Calculated results with some random noise added

AlN, N-site vacancy
functional: approximate HSE
(+3/+2) thermodynamic transition level above the valence band edge: 0.75 eV

hafnon (HfSiO4), O-site vacancy
functional: approximate HSE
(0/-2) thermodynamic transition level above the valence band edge: 6.42 eV

ordered ferroelectric Hf0.5Zr0.5O2, B diffusing interstitially, charge state -1
functional: approximate HSE
Em along [0 0 1]: 1.54 eV

ZnGaInO4 in P2/m, No. 10, Al-for-Ga substitution paired with a Ga-site vacancy, modeled as an ordered alloy
functional: approximate HSE
remark: Al_Ga–v_Ga can rearrange into a lower defect
(-2/-3) thermodynamic transition level above the valence band edge: 1.45 eV

GaN, C-for-Ga substitution paired with a Fe-for-Ga substitution
functional: approximate HSE
association energy (positive = bound) for Fermi energy at the conduction band edge: 0.45 eV

β-Ga2O3 in C2/m, No. 12, Sn-for-Ga substitution paired with a H interstitial
functional: approximate HSE
association energy (positive = bound) for (Sn_Ga–H_i)^{+2} formed from Sn_Ga^{+1} + H_i^{+1}: 0.19 eV

m-HfO2, C-for-O substitution paired with a F-for-O substitution
functional: approximate HSE
association energy (positive = bound) for (C_O–F_O)^{+4} formed from C_O^{+3} + F_O^{+1}: -0.47 eV

h-BN in P6_3/mmc, No. 194, C-for-N substitution paired with a H interstitial
functional: approximate HSE
association energy (positive = bound) for (C_N–H_i)^{0} formed from C_N^{-1} + H_i^{+1}: 3.05 eV

wurtzite ZnO in P63mc, Ag on Zn's site next to a vacancy of Zn
functional: approximate HSE
(+1/0) thermodynamic transition level below the conduction band edge: 2.41 eV

MgO, N-for-O substitution paired with an O-site vacancy
functional: approximate HSE
(+2/+1) thermodynamic transition level above the valence band edge: 1.78 eV

molybdenite (MoS2) in P6_3/mmc, No. 194, Se-for-S substitution paired with a H interstitial
functional: approximate HSE
(0/-1) thermodynamic transition level below the conduction band edge: 0.27 eV

monoclinic ZrO2 in P21/c, interstitial O next to interstitial O
functional: approximate HSE
association energy (positive = bound) for Fermi level at the host's own trapped hole's level: -1.21 eV